Estimated by a model fitted to DFT

P42/mnm MoO2(001) on C2/m TaTe2(20-1) | ML-estimated r²SCAN+rVV10 | separation work: 0.67 J/m2
AgMg(110) on a MgCO3(10−14) (calcite type) substrate | ML-estimated r²SCAN+rVV10 (remark: this method failed a lab check: a work of adhesion's change between two substrates) | ideal work of separation (W_sep): 0.53 J/m2
Hf(0001) on Mo2B(101) (CuAl2 structure) | ML-estimated r²SCAN+rVV10 (remark: this method has passed no lab check, and failed one on pairs that react) | ideal work of separation (W_sep): 4.85 J/m2
cubic PrMg(100)/hexagonal NdGa2(10-12) | ML-estimated r²SCAN+rVV10 | separation work: 2.32 J/m2
monoclinic Ni3Sn4(100)/tetragonal Nb3Si(100) | ML-estimated r²SCAN+rVV10 | separation work: 3.7 J/m2
hexagonal Ti(10-10)/cubic NbN(100) | ML-estimated r²SCAN+rVV10 | separation work: 3.75 J/m2
Pt(111) on a SrHfO3(001) (orthorhombic perovskite type) substrate | ML-estimated r²SCAN+rVV10 (remark: this method failed a lab check: a work of adhesion's change between two substrates) | ideal work of separation (W_sep): 1.47 J/m2
tetragonal La2BiO2(103)/cubic TlBr(110) | ML-estimated r²SCAN+rVV10 (remark: this method failed a lab check: work of separation) | separation work: 0.65 J/m2
cubic Pd3Sn(100)/cubic K3OI(100) | ML-estimated r²SCAN+rVV10 (remark: this method failed a lab check: work of separation) | separation work: 1.25 J/m2
hexagonal Co(0001)/tetragonal Nb21S8(110) | ML-estimated r²SCAN+rVV10 | separation work: 3.98 J/m2
P213 PtAl(100) on Cmcm V2B3(010) | ML-estimated r²SCAN+rVV10 | separation work: 3.75 J/m2
cubic NiAl(110)/cubic Yb(111) | ML-estimated r²SCAN+rVV10 | separation work: 2.42 J/m2
tetragonal TiGa3(001)/orthorhombic Ca3Ti2O7(100) | ML-estimated r²SCAN+rVV10 (remark: this method failed a lab check: work of separation) | separation work: 2.14 J/m2
Pd(001) on a V2C(111) (ζ-Fe2N type) substrate | ML-estimated r²SCAN+rVV10 (remark: this method has passed no lab check, and failed one on pairs that react) | ideal work of separation (W_sep): 4.22 J/m2
Pm-3m TmMg(100) on Pm-3m Ti3AlC(100) | ML-estimated r²SCAN+rVV10 | separation work: 2.64 J/m2
Pt3Sn(111) on an Y-terminated YB2(0001) (aluminium diboride type) substrate | ML-estimated r²SCAN+rVV10 (remark: this method has passed no lab check, and failed one on pairs that react) | ideal work of separation (W_sep): 3.78 J/m2
orthorhombic FeAl3Si2(110)/rhombohedral KLaTe2(0001) | ML-estimated r²SCAN+rVV10 (remark: this method failed a lab check: work of separation) | separation work: 0.34 J/m2
hexagonal ThNi2(10-11)/orthorhombic VB(001) | ML-estimated r²SCAN+rVV10 | separation work: 4.2 J/m2
P6/mmm YGa2(10-11) on R-3m Sb2Te3(0001) | ML-estimated r²SCAN+rVV10 (remark: this method failed a lab check: work of separation) | separation work: 0.76 J/m2
cubic NaI(110)/orthorhombic ThS2(100) | ML-estimated r²SCAN+rVV10 | separation work: 0.4 J/m2
hexagonal Hf(10-11)/tetragonal Ta3B2(100) | ML-estimated r²SCAN+rVV10 | separation work: 4.55 J/m2
cubic CsF(110)/trigonal GeO2(10-11) | ML-estimated r²SCAN+rVV10 | separation work: 0.44 J/m2
Nb(110) on Ni2B(112) (CuAl2 structure) | ML-estimated r²SCAN+rVV10 (remark: this method has passed no lab check, and failed one on pairs that react) | ideal work of separation (W_sep): 4.66 J/m2
cubic Rh(100)/cubic ZrRu(110) | ML-estimated r²SCAN+rVV10 | separation work: 5.4 J/m2
cubic HfC(100)/tetragonal MoSi2(110) | ML-estimated r²SCAN+rVV10 | separation work: 2.64 J/m2
hexagonal Co(0001)/cubic GaSb(111)B | ML-estimated r²SCAN+rVV10 (remark: this method failed a lab check: work of separation) | separation work: 2.4 J/m2
cubic RuAl(100)/cubic LuMg(100) | ML-estimated r²SCAN+rVV10 | separation work: 4.81 J/m2
Fm-3m Au(111) on Fm-3m Co2MnAl(111) | ML-estimated r²SCAN+rVV10 | separation work: 3.26 J/m2
Pna21 MgGeN2(010) on Fm-3m LaP(100) | ML-estimated r²SCAN+rVV10 | separation work: 0.86 J/m2
tetragonal ZrSiO4(100)/cubic LuNiSb(110) | ML-estimated r²SCAN+rVV10 | separation work: 1.8 J/m2
cubic TiN(100)/monoclinic TaAs2(20-1) | ML-estimated r²SCAN+rVV10 | separation work: 1.32 J/m2
orthorhombic TlF(001)/cubic Rb2O(111) | ML-estimated r²SCAN+rVV10 | separation work: 0.5 J/m2